Estimated by a model fitted to DFT

* monoclinic HfO2, Si occupying one O site next to the Cu_i defect: ML-estimated HSE06 charge-conserving binding energy for Si_O(+4) + Cu_i(+1) → Si_O–Cu_i(+5) 0.09 eV
* diamond cubic Si, Ag_Si-O_i complex: ML-estimated HSE06 binding energy (positive if they attract) (Ag_Si(+1) + O_i(0) → Ag_Si–O_i(+1)) 0.64 eV
* corundum (Al2O3), nearest-neighbor pair of substitutional tin on the aluminum sublattice and hafnium on the aluminum site: ML-estimated HSE06 binding energy (positive if they attract) (Hf_Al(-1) + Sn_Al(-1) → Hf_Al–Sn_Al(-2)) 1.22 eV
* beta-SiC, Cl on C's site next to interstitial Li: estimated HSE06 energy gain upon Cl_C(+1) + Li_i(+1) + 2 e⁻ → Cl_C–Li_i(0) 0.38 eV
* wurtzite GaN (P63mc), B atom occupying a Ga site next to a Br_N substitution: estimated HSE06 complex binding energy with E_F at the conduction band's bottom 1.29 eV
* β-Ga2O3, C_O-V_Ga complex: ML-predicted HSE06 binding energy (positive if they attract) (C_O(+4) + v_Ga(0) → C_O–v_Ga(+4)) 7.1 eV
* HfZrO4 (Pc), In_Hf-Na_i complex, an ordered alloy: ML-predicted HSE06 binding energy in the neutral charge state 5.09 eV